Estimates for ideal, clean interfaces

* W(110) [Pm-3n]/GaAs(110) [F-43m]: ML-predicted r2SCAN+rVV10 (remark: this method failed a lab check: work of separation) work of separation 2.68 J/m²